Estimates for ideal, clean interfaces

Ga(010)/IrO2(110) (rutile structure) stack | ML-predicted r2SCAN+rVV10 (remark: this method has passed no lab check, and failed one on pairs that react) | ideal work of separation (W_sep) 2.61 J/m2
Fm-3m Ca(111) on R-3m Sr2NI(0001) | ML-predicted r2SCAN+rVV10 (remark: this method failed a lab check: work of separation) | separation work 0.51 J/m2
Pb(100)/RuIn3(101) interface | ML-predicted r2SCAN+rVV10 (remark: this method failed a lab check: work of separation) | separation work 1.32 J/m2
NdScO3(100)/Ca3WO6(10-1) interface | ML-predicted r2SCAN+rVV10 | separation work 2.5 J/m2
Al(110)/TaO2(101) interface | ML-predicted r2SCAN+rVV10 | separation work 1.76 J/m2
Cmcm BaPdS2(110) on P63mc ZnO(0001)A | ML-predicted r2SCAN+rVV10 | separation work 1.23 J/m2
Ta4AlC3(0001)/FeSn(10-10) interface | ML-predicted r2SCAN+rVV10 | separation work 3.54 J/m2
TiAl(101)/WC(10-11) interface | ML-predicted r2SCAN+rVV10 | separation work 4.35 J/m2
Pd(100)/PdGa(100) interface | ML-predicted r2SCAN+rVV10 | separation work 3.4 J/m2
I4/mcm Ta2Si(101) on I4/mmm WSi2(110) | ML-predicted r2SCAN+rVV10 | separation work 4.13 J/m2
ScGe(111)/SrAl4O7(110) interface | ML-predicted r2SCAN+rVV10 (remark: this method failed a lab check: work of separation) | separation work 1.63 J/m2
Pnma Sb2Se3(100) on F-43m ZnSe(110) | ML-predicted r2SCAN+rVV10 | separation work 0.3 J/m2
HfSi(210)/K2S3(010) interface | ML-predicted r2SCAN+rVV10 (remark: this method failed a lab check: work of separation) | separation work 1.87 J/m2
KCl(110)/CdTe(100) interface | ML-predicted r2SCAN+rVV10 | separation work 0.41 J/m2
Cu3AsS4(010)/tetragonal GeO2(110) interface | ML-predicted r2SCAN+rVV10 | separation work 0.72 J/m2
Ta2C(10-10)/hexagonal C(0001) interface | ML-predicted r2SCAN+rVV10 | separation work 1.87 J/m2